Learned estimates of DFT results (not first-principles results)

Calculations on CoB2S4 (I-4, no. 82) with ML-HSE yield an ion-clamped dielectric constant of 6.80.
With ML-r²SCAN, we obtain for glassy In0.38Si0.37Zn0.25O1.56 (remark: a learned potential made the glass) a static relative permittivity of 10.3.
Calculations on RuAl(110) on BeAl2O4(101) with ML-r2SCAN+rVV10 with HSE06 band edges yield an n-type Schottky barrier of 4.51 eV.
Calculations on Ga3Fe3Ge2P3 (I-42m) with ML-r²SCAN yield a resistivity ρ at 300 K of 79 μΩ·cm.
With ML-r²SCAN, we obtain for a (001)-oriented surface of V2Ru (Fmmm, no. 69) a workfunction of 4.59 eV.
With ML-r2SCAN+rVV10, we obtain for glassy P0.6Zr0.4O2.3 (remark: a learned potential made the glass) an energy of formation ΔEf of -2.91 eV/atom.
Calculations on Cs3KPr4F16 (P1, no. 1) with ML-r²SCAN yield a total (electronic + ionic) dielectric constant of 8.8.
Calculations on ThCLa (I4_1/amd, no. 141) with ML-r²SCAN yield a predicted VBM–CBM gap of 0.00 eV.
Calculations on amorphous C54Sc42Si4 oxide with ML-r2SCAN with HSE06's shift (remark: a learned potential made the glass; this method failed a lab check) yield a predicted Tauc optical gap of 5.75 eV.
Calculations on a Mg_Dy center in hexagonal dysprosium oxide with ML-r2SCAN with HSE06 band edges (remark: further charges may be stable; 4f levels left out) yield an ε(0/-1) − Ev of 0.91 eV.
With ML-r²SCAN, we obtain for CaCr2S4 (Cmmm, no. 65) a hole effective mass mp* of 1.48 m₀.
With ML-r²SCAN, we obtain for amorphous Zr35Y4Se61 (remark: a learned potential made the glass) a static relative permittivity of 21.5.
Calculations on a V_Sc× center in LuSc4Al8 (I4/mmm, no. 139) (Sc-rich) with ML-r²SCAN yield an E_form of 2.35 eV.
Calculations on PbSnMoO6 (P6_3mc, no. 186) with ML-r²SCAN yield an electron effective mass m* of 2.16 m₀.
With ML-r²SCAN, we obtain for a (10-12)-oriented surface of WN2 (tungsten dinitride) (P6_3/mmc, no. 194) (from the bulk band edges) an ionisation energy of 5.30 eV.
Calculations on the a-SiO2/a-HfO2 interface with Ac–W oxide interlayer (cation ratio 75:25) with ML-r²SCAN (remark: a learned potential made the glass; this method failed a lab check; the HfO2 is largely crystalline) yield a threshold voltage shift of -0.513 V.